Estimates, from a fitted model

Reminder to self: ML-estimated energy of formation of InSn2SbP4O18 = -2.26 eV/atom.